Machine-learning estimates, not calculations

## SiC, mobile interstitial Mg carrying total charge +2, 3C
ML-estimated r2SCAN results
activation energy for migration: 2.51 eV

## baddeleyite (ZrO2), single Fe interstitial in the first coordination shell of a vacancy left by a missing Zr atom
ML-HSE06 results
binding energy in the neutral charge state: 6.13 eV

## In0.5Ga0.5As, with In and Ga in alternate (001) planes (the real alloy is mostly random), nearest-neighbour pair of Sr occupying one In site and S occupying one As site
estimated HSE06 results
binding energy at E_F = the conduction band's bottom: 0.68 eV

## TaN, Ru_N–V_N complex, WC-type
ML-estimated r2SCAN results
kinetic barrier to long-range diffusion: 4.9 eV

## silicon, 0 state of the interstitial Sc atom
surrogate HSE06 results
activation energy for migration: 2.03 eV

## InGaZnO4 in P2/m, complex of B substituting for Ga and an extra, interstitial Zn atom, an ordered alloy
ML-estimated HSE06 results
binding energy for E_F pinned at the conduction band's bottom: 1.37 eV

## w-AlN, Ga on N's site next to S on N's site
estimated HSE06 results
energy released by the reaction Ga_N(+3) + S_N(+1) → Ga_N–S_N(+4): -1 eV

## monoclinic HfO2, complex of an aluminum atom occupying a hafnium site and a Cr_i interstitial
ML-estimated HSE06 results
binding energy (positive if they attract) (Al_Hf(-1) + Cr_i(-1) → Al_Hf–Cr_i(-2)): 0.34 eV